We used a machine-learned model to estimate what the named method would give for every value below; these are not calculations or measurements. Some random noise has been added.

The binding energy (positive if they attract) (between neutral defects) for the (As_Ge + In_Ge) complex in germanium, according to ML-DFT-HSE06, is 1.6 eV.
When the defect in α-germanium made by adding the Cr interstitial to the Ga3V cluster (remark: all defects neutral) is treated with ML-DFT-HSE06, the interstitial trapping energy is about 2.3 eV.
If you need the trap binding energy (last interstitial only, all species neutral, positive if trapped) for the defect in diamond-cubic Ge (Fd-3m) made by adding an extra Na atom between lattice sites to a vacancy with one Te on neighbouring lattice sites, ML-DFT-HSE06 gives 1.50 eV.
Here the binding energy Eb (> 0 is attractive) for neutral pair from neutral constituents for the complex formed by substitutional F and interstitial Ag in diamond-cubic Ge (Fd-3m, No. 227) is given by ML-DFT-HSE06 as 2.1 eV.
What does ML-DFT-HSE06 give for the total cluster binding energy of a cluster of three Mg and one Si substituted next to a vacancy in germanium (remark: all defects neutral)? about 3.1 eV.
